Within ML-r2SCAN+rVV10 with HSE06 band edges, a Vac_Sb center in triclinic BiSb₃Se₆ (P1) (at the defect's most favorable μ limit) (remark: further charges may be stable) is found to have a defect formation energy at mid-gap of 0.48 eV.
Within ML-r2SCAN with HSE06 band edges, a Ta_W center in monoclinic tungstic oxide (P2₁/c) (at the defect's most favorable μ limit) (remark: further charges may be stable) is found to have a defect formation energy at mid-gap of 0.85 eV.